* rhombohedral Li6PaO6 (space group No. 166): ML-DFT-r2SCAN bulk modulus 79 GPa
* InMo6Se8 (space group R-3): ML-DFT-r2SCAN bulk modulus 51.5 GPa
* tetragonal RbAg2Cd2Cl7 (space group No. 139): ML-r2SCAN+rVV10 bulk modulus 41.5 GPa
* tetragonal Sr2Ag4SbGa3 (space group No. 115): ML-DFT-r2SCAN bulk modulus 61 GPa
* Hg7SiN6 (space group C222): ML-DFT-r2SCAN bulk modulus 65 GPa
* orthorhombic MgRhBi (space group No. 62): ML-r2SCAN+rVV10 bulk modulus 95 GPa
* Ba8CaSn7O16 (space group P1): ML-DFT-r2SCAN bulk modulus 46.7 GPa
* monoclinic HfSnS4 (space group No. 12): ML-r2SCAN+rVV10 bulk modulus 35.8 GPa